Machine-learning estimates for real and hypothetical materials (not first-principles results).

[ML-DFT (r2SCAN)] Al2O3 with a crystalline Zn3Pt metal gate (remark: a learned potential made the glass; this method failed a lab check): effective work function (EWF) = 4.31 eV
[ML-DFT (r2SCAN)] HfO2 with an AlW metal gate, with 4.5 O/nm² at the interface (remark: a learned potential made the glass; this method failed a lab check): effective work function (EWF) = 3.83 eV
[ML-DFT (r2SCAN)] SiO2 with a Ta3La metal gate (remark: a learned potential made the glass; this method failed a lab check): effective work function (EWF) = 3.20 eV
[ML-DFT (r2SCAN)] HfO2 with a Rh3Cr metal gate (remark: a learned potential made the glass; this method failed a lab check): effective work function (EWF) = 4.48 eV
[ML-DFT (r2SCAN)] Al2O3 with a crystalline Zr3WC4 metal gate (remark: a learned potential made the glass; this method failed a lab check): effective work function (EWF) = 3.83 eV
[ML-DFT (r2SCAN)] HfO2 with an AgV metal gate (remark: a learned potential made the glass; this method failed a lab check): effective work function (EWF) = 3.84 eV
[ML-DFT (r2SCAN)] NbSr on amorphous ZrO2 (remark: a learned potential made the glass; this method failed a lab check): effective work function (EWF) = 3.54 eV
[ML-DFT (r2SCAN)] HfO2 with a largely disordered BaW metal gate (remark: a learned potential made the glass; this method failed a lab check): effective work function (EWF) = 3.28 eV
[ML-DFT (r2SCAN)] HfSiO4 with a crystalline Ta3TiN4 metal gate (remark: a learned potential made the glass; this method failed a lab check): effective work function (EWF) = 5.13 eV
[ML-DFT (r2SCAN)] HfSiO4 with a largely disordered Si3Al metal gate (remark: a learned potential made the glass; this method failed a lab check): effective work function (EWF) = 3.93 eV
[ML-DFT (r2SCAN)] HfO2 with a Ta3Ag metal gate (remark: a learned potential made the glass; this method failed a lab check): effective work function (EWF) = 3.74 eV
[ML-DFT (r2SCAN)] ZrO2 with a Ti3Au metal gate (remark: a learned potential made the glass; this method failed a lab check): effective work function (EWF) = 3.80 eV